Zn5P3 (Cmmm, No. 65) by ML-r²SCAN => shear modulus 26.2 GPa
Li2NiSiO4 (lithium nickel silicate) (Pmn21, No. 31), (001)-oriented surface by ML-r²SCAN => ionization energy 4.67 eV
interface of YxBi1−xInO3 (x = 0.5) with BaZrxSn1−xO3 (x = 0.75), coherently strained to (001)-oriented SrTiO3 by an ML model of a dielectric-dependent hybrid + spin-orbit coupling (remark: this method failed a lab check) => electron barrier from the first layer into the second 0.20 eV
Sr0.5Ca0.5SnO3/PbTiO3 on PbTiO3(001) by an ML model of a dielectric-dependent hybrid + spin-orbit coupling (remark: this method failed a lab check) => hole barrier from the first layer into the second -1.85 eV
Ba2NiIrO6 (Fm-3m, No. 225) by ML-r2SCAN+U (remark: without LO-TO splitting) => top optical phonon 728 cm-1
Hf–La–O–N glass (23.5 at.% Hf, 17.7 at.% La, 29.4 at.% O and 29.4 at.% N) by ML-r2SCAN with HSE06's shift (remark: a learned potential made the glass; this method failed a lab check) => predicted Tauc gap 3.12 eV
Pt(001)/N-terminated TaN(11−21) (ε-TaN type) by ML-r2SCAN+rVV10 (remark: this method failed a lab check) => work of separation 3.60 J/m²
Na3AuF2 (R-3c) by ML-r2SCAN+rVV10 => energy of formation -1.99 eV/atom
InSe(0001) [P63/mmc] with a cubic GeTe(100) overlayer by ML-r2SCAN+rVV10 (remark: this method failed a lab check) => work of separation 0.30 J/m²
CoSi2(110)/single-layer arsenene by ML-r2SCAN+rVV10 with HSE06 band edges (remark: this method failed a lab check) => electron barrier 0.74 eV
KHoO2 (R-3m) by ML-r²SCAN => static permittivity 13.4
La3Cu2Al4 (C2/m, No. 12) by ML-r²SCAN => plasma frequency 2.68 eV